Estimates, from a fitted model

# ML-estimated direct bandgap [electron-volts]
Na2PSe6Pt3, 1.49
Fd-3m In5Ag0.19Cu0.81S8, 1.61
CoGe3As3, 0.58
AgFe0.95Sn0.05O2, 1.92
P63/mmc Cd3GdP3, 1.25
BaCoAsHS5, 2.00
AgLiAs2S4, 2.22
Cu0.02Ni0.98O, 3.57
GeS0.19Se0.81, 1.25
P63mc BeS0.9Se0.1, 4.81
AlAgAs2Se6, 1.61
InTl2Se2O, 1.31
CoSr3O5, 1.39
GeS0.94O0.06, 1.68
I-43d Sn2Ag2Te3O8, 2.83
Cs2AgBiBr2.9I3.1, 2.20
Na2PdN2, 1.83
CuS4Mo, 1.44
RhRb2C2, 2.06
LaAlTeSe6, 1.96
Sn8Ba13Ge6As22, 0.85
SrB2Se4, 2.78
IrC3As3, 2.28
Lu0.4Sc0.6N, 1.77